Estimates, from a fitted model

Columns: ML-estimated Debye temperature [kelvin]; ML-estimated highest optical phonon frequency [wavenumbers]; ML-estimated Young modulus [GPa]; ML-estimated bulk modulus [GPa]
TiPd2Al 260, 276, 100, 150
Ir0.855Co0.045Sb0.84Se 300, 264, 200, 150
AlFe0.83Mn1.17B2 670, 823, 270, 150
LuAsS4 240, 432, 48, 42
Nd4Ga3H12 410, 1453, 120, 68
NbRhAs 310, 296, 190, 190
Ga0.4Mn2.66O2Rh4.6 350, 399, 190, 190
HfVCo 280, 300, 150, 150
Sb3Br7 130, 217, 17, 13
HfV6Sn6 390, 312, 200, 130
FeSPt2 230, 319, 130, 160
TiCuPb (P63mc) 250, 238, 110, 90
Mo4W3S14 290, 463, 100, 54
Ni0.76Au0.24 320, 259, 180, 180
LaAl2P2 (I4/mmm) 370, 434, 100, 78
Li4Ti5S12 370, 419, 72, 58